## MgMn5In2Fe2Ag9 (P4mm), (110) surface
ML-r²SCAN results
work function: 4.24 eV

## Zr4PN (P4122), (001) surface
ML-r²SCAN results
work function: 3.55 eV